ML estimates for possibly hypothetical materials (not calculations).

a-Sr0.68Si0.26Y0.06O1.29 / an ML model of a learned potential / density 4.09 g/cm³
Pr16Co9Cu8Ni3 [R-3] / ML-r²SCAN / mean linear thermal expansion at 300 K 12.3 ppm/K
Co3RhPt2 [R32], (0001) surface / ML-r²SCAN / surface energy 1.67 J/m²
ordered Ga0.5Al1.5O3 [P-1], In on the Ga site, in the growth limit that most favours this defect / ML-r²SCAN with HSE06 band edges (remark: further charges may be stable) / formation energy with Fermi level in mid gap 0.83 eV
Mg2Ni(SeO3)3 [P-1], (1-10) surface plane / ML-r²SCAN+U / surface energy 0.46 J/m²
CuNpCr4Se8 [F-43m], temperature: 300 K / ML-r²SCAN / isotopically pure lattice thermal conductivity 6.2 W/(m K)
Ir3Mo on top of a-ZrO2 / ML-r²SCAN (remark: a learned potential made the glass; this method failed a lab check) / effective work function 4.62 eV
amorphous La83Ca17 oxide / ML-r²SCAN+rVV10 (remark: a learned potential made the glass) / Young's modulus 73 GPa
junction between BiGaO3 and KNbO3 (substrate: BaTiO3(001)) / an ML model of a dielectric-dependent hybrid with spin–orbit coupling (remark: this method failed a lab check) / hole barrier from the first layer into the second 0.70 eV
non-crystalline Nb0.58Y0.42Ox / ML-r²SCAN+rVV10 (remark: a learned potential made the glass) / formation energy -3.29 eV/atom
RhPd2Sn2 [Cmc21], neutral Sn vacancy, Sn-rich growth conditions / ML-r²SCAN / defect formation energy 2.31 eV
Tl(0001)–1L WSSe (Se side down) interface / ML-r²SCAN+rVV10 with HSE06 band edges (remark: this method failed a lab check) / electron barrier 0.53 eV
hexagonal Be(0001)/fcc Ac(111) interface / ML-r²SCAN+rVV10 (remark: this method failed a lab check) / work of separation 2.46 J/m²
LaNbCo4Si2Ni3 [P21/m] / ML-HSE / predicted band gap 0.00 eV
YS3 bilayer / ML-r²SCAN+rVV10 (remark: this method failed a lab check) / work of separation 0.328 J/m²
Np2W2O11 [R-3m] / ML-HSE / electronic permittivity 3.73
Cs2CdGeS4 [I-42m] / ML-r²SCAN / predicted band gap 2.99 eV
ScWAs3 [C2/m] / ML-r²SCAN / mean linear thermal expansion at 300 K 8.6 ppm/K
ordered RuAs0.5P0.5 [P21/m], (10-1) surface plane / ML-r²SCAN+rVV10 / work function 5.08 eV
Ca2CoSbO6 [P21/c] / ML-HSE / electronic permittivity 4.64
Zr6NiC2 [P-62m] / ML-r²SCAN / resistivity at 300 K 86 μΩ cm
In5As3Se3 [Cm], Se vacancy / ML-DD-RSH-CAM (remark: further charges may be stable) / transition level above valence band (+1/0) 0.62 eV
Zn2Cd3As [P-1] / ML-r²SCAN / plasma frequency 4.53 eV
BaSr3Hf6S16 [Pna21] / ML-DD-r²SCANH with spin-orbit coupling / predicted band gap 2.31 eV